Estimated by a model fitted to DFT

β-Ga2O3, empty O lattice site and Y on the Ga sublattice side by side / estimated HSE06 (remark: shallow levels aren't counted) / location of ε(+2/0) above the valence band edge 2.87 eV
ZnSe (F-43m), Mn migration by the interstitial mechanism, zinc-blende, charge +1 / ML-predicted r2SCAN / hopping barrier for long-range diffusion 0.46 eV
α-quartz SiO2, nearest-neighbour pair of As on the Si sublattice and Hf occupying one Si site / surrogate HSE06 / energy gain upon As_Si(+1) + Hf_Si(0) → As_Si–Hf_Si(+1) 0.26 eV
GaN (P63mc), Br migration by the interstitial mechanism, wurtzite, charge +3 / ML-estimated HSE06 / migration enthalpy 1.48 eV